# A fitted model's guesses for possibly hypothetical materials

| Compound | Symmetry | Functional | Mean linear thermal expansion coefficient at room temperature from r2SCAN [×10⁻⁶ K⁻¹] |
|---|---|---|---|
| PtPbO4 | Pmn21 | ML-r2SCAN, quasi-harmonic to first order | 5.0 |